Machine-learning estimates, not calculations

formula, method, remark, work of separation W_sep [J/m2]
cubic cesium lead bromide (100) with a cubic gold(100) overlayer, ML-predicted r²SCAN+rVV10, this method failed a lab check: work of separation, 0.7
rhombohedral zinc hexafluorostannate (11-20) with a tetragonal indium(110) overlayer, ML-predicted r²SCAN+rVV10, this method failed a lab check: work of separation, 0.8
cubic Cu3Au(110) with a cubic lithium(110) overlayer, ML-predicted r²SCAN+rVV10, -, 2.5
Pm-3m ZrRh3(110) on Pna21 CdP2(100), ML-predicted r²SCAN+rVV10, this method failed a lab check: work of separation, 2.9
hexagonal cadmium(0001) with an orthorhombic divanadium carbide (010) overlayer, ML-predicted r²SCAN+rVV10, -, 2
orthorhombic palladium diselenide (001) with an orthorhombic iron monoboride (210) overlayer, ML-predicted r²SCAN+rVV10, this method failed a lab check: work of separation, 1.2
cubic lutetium monosulfide (100) with a tetragonal Sr2Nb5O9(001) overlayer, ML-predicted r²SCAN+rVV10, -, 1.7
orthorhombic nickel monosilicide (001) with a cubic Sc3InN(100) overlayer, ML-predicted r²SCAN+rVV10, -, 2.9